According to ML-r²SCAN+rVV10, HC12BrN2Cl8 [R3] has an energy of the next conduction band above the lowest one of 0.1 eV.